Estimates for ideal, clean interfaces

When Fm-3m Pd(111) on F-43m AlAs(111)B is calculated with ML-estimated r2SCAN+rVV10 (remark: this method failed a lab check: work of separation), the work of separation is 2.86 J/m².
When a TmMg(110) [Pm-3m]/Hf2S(10-10) [P63/mmc] junction is calculated with ML-estimated r2SCAN+rVV10, the work of separation is 2.08 J/m².
When a NdSe(100) [Fm-3m]/LaMg2(100) [Fd-3m] junction is calculated with ML-estimated r2SCAN+rVV10, the work of separation is 1.23 J/m².
When Nb(110) on top of BaWO4(001) (scheelite structure) is calculated with ML-estimated r2SCAN+rVV10 (remark: this method failed a lab check: a work of adhesion's change between two substrates), the work of separation is 1.47 J/m².